compound, symmetry, method, formation energy per atom [eV atom⁻¹]
rhombohedral Pd2HgTe6, R3m, ML-r2SCAN+rVV10, -0.22
BaHf7C4N4, R3m, ML-DFT (LDA), -1.47
tetragonal Ni6MnSi, P4/mmm, ML-DFT (r2SCAN), -0.29
monoclinic YAl2InGeAu7, C2/m, ML-DFT (LDA), -0.40
monoclinic Nd2SrTe4, P2/m, ML-r2SCAN+rVV10, -1.79
Zr3SnC2, P63/mmc, ML-DFT (r2SCAN), -0.95
triclinic Pr4TlCs3Te8, P-1, ML-r2SCAN+rVV10, -1.56
KLaSn2O6, R3, ML-DFT (r2SCAN), -2.32
WRh4Pt4, P1, ML-DFT (r2SCAN), -0.18
ErZn3, Pnma, ML-DFT (r2SCAN), -0.41
monoclinic Ca3SbO6, C2/m, ML-DFT (r2SCAN), -2.52
trigonal Ga5Pm3SiO14, P3, ML-r2SCANh, -2.82